Surrogate-model predictions

crystal; method; remark; result
Im-3m Nb(100)/I4/mcm Zr2Ni(211) stack; ML-r2SCAN+rVV10; -; work of separation per unit area 3.77 J m⁻²
Pm-3m SrMg(110)/Pnma SrSnO3(001) stack; ML-r2SCAN+rVV10; this method failed a lab check: work of separation; work of separation per unit area 2.68 J m⁻²
I4/mcm CoSn2(110)/P4/mmm CoPt(001) stack; ML-r2SCAN+rVV10; -; work of separation per unit area 3.18 J m⁻²
Pm-3m YPt3(100) on Pm-3m ScRh3(111); ML-r2SCAN+rVV10; -; work of separation per unit area 4.16 J m⁻²
Pbca PdS2(001)/I4/mmm BaO2(001) stack; ML-r2SCAN+rVV10; -; work of separation per unit area 0.48 J m⁻²
Pm-3m Na3OCl(110) on I-42d CuGaS2(110); ML-r2SCAN+rVV10; -; work of separation per unit area 0.35 J m⁻²
ZnTiO3(0001) (ilmenite structure) covered by Pd(001); ML-r2SCAN+rVV10; this method failed a lab check: a work of adhesion's change between two substrates; interface separation energy 1.26 J m⁻²
Pnma SrRuO3(010) on Fm-3m PrN(100); ML-r2SCAN+rVV10; this method failed a lab check: work of separation; work of separation per unit area 2.83 J m⁻²
C2/m Pt3Si(11-1) on Pnma NdBO3(011); ML-r2SCAN+rVV10; this method failed a lab check: work of separation; work of separation per unit area 1.22 J m⁻²
Im-3m W(110)/Fm-3m Li3Sb(110) stack; ML-r2SCAN+rVV10; this method failed a lab check: work of separation; work of separation per unit area 2.48 J m⁻²
Im-3m Nb(110)/Cmce BaB2Se6(001) stack; ML-r2SCAN+rVV10; this method failed a lab check: work of separation; work of separation per unit area 2.69 J m⁻²
P63/mmc Ti3Al(0001)/Cmcm CsCuO(110) stack; ML-r2SCAN+rVV10; this method failed a lab check: work of separation; work of separation per unit area 0.7 J m⁻²